| formula | symmetry | case | functional | 100 × τ_4ph⁻¹/τ_total⁻¹ for heat-carrying modes |
|---|---|---|---|---|
| Bi7Te10 | #155 | temperature: 300 K | ML-r2SCAN+rVV10 | 8.4 |